Surrogate-model predictions

According to surrogate r2SCAN+rVV10, a ZrSi2(010)/CrB4(101) stack has a work of separation of 3.28 J/m².
According to surrogate r2SCAN+rVV10, a NbRh3(100)/YRh2(111) stack has a work of separation of 4.03 J/m².
At the surrogate r2SCAN+rVV10 level, a TiSe(10-10)/Ag2F(01-11) stack shows a work of separation of 1.5 J/m².
At the surrogate r2SCAN+rVV10 level, a Nb5Te4(110)/BaAg5(10-10) stack shows a work of separation of 1.05 J/m².